Estimates, from a fitted model

# ML-estimated volume per atom [Å³]; ML-estimated thermal conductivity λ [W/mK]; ML-estimated formation enthalpy per atom [eV/atom]; ML-estimated hardness [gigapascals]
Si2PH18C6NCl2 is 11.5 1.84 -0.27 1.16
TaH10C2I4PO2 is 17.1 1.24 -0.58 1.32
ScAg2F6 is 14.1 1.26 -2.5 2.05
intermetallic Mo3Rh is 15.1 15.4 -0.04 6.7
Sn0.92Hg0.08Cl2 (tin mercury chloride) (Pnma, No. 62) is 27 0.67 -1.1 0.52
Ba0.55Sr0.45TiO3 is 12.4 4.08 -3.4 7.3
AgCrGeS4 is 19.6 0.74 -0.57 3.23
Gd2Si9Pt6 is 16.5 12.3 -0.8 7.3
Cs2KGaF6 (cesium potassium gallium fluoride) is 18.6 1.14 -3.1 1.64
NiGe0.1Sb0.9Se is 18.6 14.8 -0.35 5.4
H3CSeS6 is 18.3 1.52 -0.01 0.98
Y2Co is 24 1.86 -0.16 2.57
Ba4SbPO is 33 0.76 -1.7 2.28
YI2Si2 is 29 10.7 -0.9 2.31
Se3Mo2S4Cl8O2 is 25 0.93 -0.71 1.03
Si5CdH3O2F5 is 15.1 1.90 -1.8 3.16
CaK2As2S7 is 26 1.11 -0.9 1.13
MgH3C2SN3O4 is 11.7 1.86 -0.8 1.65
GdBaGe is 32 1.53 -0.75 2.11
Sc1.942Ge0.058O3.01 is 11.9 10.5 -3.9 12.1
Li4B2PO3F9 is 11.0 1.54 -3.0 2.11
ReGdO4 (rhenium gadolinium oxide) is 12.6 4.01 -2.7 9.7
GaCo2Li12Na3S11 is 17.2 1.99 -1.3 2.36
YGePd is 19.1 13.3 -1.0 5.2